# Machine-learning estimates for materials that may not exist (not calculations)

orthorhombic Pb₃TiO₅ in Pnma, #62
functional: ML-r²SCAN
vibrational Helmholtz free energy at 600 K: -122 meV per atom

tetragonal Ca₄LaCoNiRh₅ in P4/nmm, #129
functional: ML-r²SCAN
density of states at the Fermi level with spin-orbit coupling: 0.46 per eV per atom